Output of a DFT surrogate for real and hypothetical materials (not simulated directly).

ML-DFT (r2SCAN) run on Na₂Zr₃CO₅ in Pc, no. 7 finished: electron band mass = 1.2 mₑ
ML-hybrid DFT (HSE06) run on TlIn(CO₃)₂ in C2/c, no. 15 finished: estimated bandgap = 5.2 eV
ML-DFT (r2SCAN) run on Lu2SnS4 in Cm, (110) surface finished: valence band maximum below the vacuum level = 5.4 eV
ML-r2SCAN, quasi-harmonic to first order run on V₄HfGe₃ in I4/mcm, no. 140 finished: r²SCAN orientation-averaged coefficient of linear thermal expansion at 300 K = 10 ppm/K
an ML model of the study of adsorption in HSE06+D4 (starting from r2SCAN's structures) run on MgNi₃Ga₂ in P6/mmm, no. 191, (0001) surface finished: E_ads of CO (HSE06+D4) = -2.0 eV
ML-r2SCAN+rVV10 with HSE06 band edges run on P4₂/m PdS (110)/Fm-3m CaO (100) interface finished: valence band offset Ev(PdS) − Ev(CaO) = 0.2 eV
ML-r2SCAN with HSE06's shift run on (ZrO₂)₀.₃₈₉(TiO₂)₀.₂₈₆(Bi₂O₃)₀.₁₄₃(TeO₂)₀.₁₈₃ glass (remark: a learned potential made the glass; this method failed a lab check) finished: estimated Tauc bandgap Eg = 3.8 eV
ML-r2SCAN+rVV10 with HSE06 band edges run on MoO₃ (100) (molybdite type)/Ru (0001) interface finished: n-type Schottky barrier = 0.4 eV